Machine-learning estimates, not calculations

Crystal & System & Method & Result \\
\hline
3C-SiC & Hf_Si + V_Si complex in charge state +1 & ML-predicted HSE06 & migration energy 6.19 eV \\
monoclinic HfO2 & complex of O in place of one Hf atom and interstitial Cu & estimated HSE06 & binding energy for all-neutral constituents 3.79 eV \\